README: all listed values are machine-learned estimates of what the stated method would give and should not be cited as calculations or measurements. Some random noise has been added.

According to ML-estimated r²SCAN, the interface segregation energy for interstitial Sc sitting between the Lu5Si3 (relaxed from COD 7222809) film and the Si(001) surface (remark: an idealized interface) equals about -2.45 eV.
Our ML-estimated r2SCAN+rVV10 estimate of the work of separation (relaxed separated slabs minus the joined interface, per unit area, with the impurity on its preferred side) for an overlayer of NiAl(110) on Ta-ended CuAl2-type Ta2B(001) with a sheet density of 7.5e14 N atoms per cm² at the buried interface (remark: this method has passed no lab check, and failed one on pairs that react) is about 2.04 J/m².
If ML-estimated r²SCAN is used for one Ni atom in an interstitial position at the buried interface of Nb-covered Si(110) (remark: an idealized interface), the resulting segregation energy (negative when the best interface site is more stable than a site inside the semiconductor) is -2.14 eV.
The association energy for neutral defects (isolated defects minus complex) obtained with ML-estimated HSE06 for a pair made of a Nb interstitial and a Re dopant on a Zr site in zircon-type ZrSiO4 is 7.0 eV.
The ML-estimated r²SCAN number for the film-substrate work of separation (including relaxation, with the impurity remaining on the surface where it is more stable) of the W(110)/molybdenum disilicide-type WSi2(101) interface after the addition of F at a dose of 3.7e14 cm^-2 (remark: not checked against measurements) is about 2.2 J/m².
For the Ti(0001)-on-WC-ended ζ-Fe2N-type W2C(110) interface carrying Zr at 6.3 atoms per nm² (remark: not checked against measurements), ML-estimated r²SCAN gives the impurity-modified work of separation as 3.71 J/m².
Going by ML-estimated r2SCAN+rVV10, the work of separation (relaxed separated slabs minus the joined interface, per unit area, with the impurity on its preferred side) for Au(111) in contact with B-ended aluminium diboride-type NbB2(0001) across an interface containing 6.0e14 S atoms per square centimetre (remark: this method has passed no lab check, and failed one on pairs that react) should be 0.58 J/m².
For one N atom in an interstitial position trapped by a cluster of two C substituted next to a vacancy in diamond cubic Si, the trap binding energy (last interstitial only, all species neutral, positive if trapped) at the ML-estimated HSE06 level of theory is 2.7 eV.
With exchange and correlation described by ML-estimated r²SCAN, the dopant segregation energy (positive if the dopant prefers the semiconductor interior to every interface site) for a single Ru interstitial at the plane of contact between Hf3Rh5 (relaxed from COD 1523697) and Ge(001) (remark: an idealized interface) is -2.7 eV.
The value we adopt for the ML-estimated r2SCAN+rVV10 interfacial work of separation of Au(001) on rock salt-type VC(001) with 0.45 ML of F where the two meet (remark: this method has passed no lab check, and failed one on pairs that react) is 0.7 J/m².
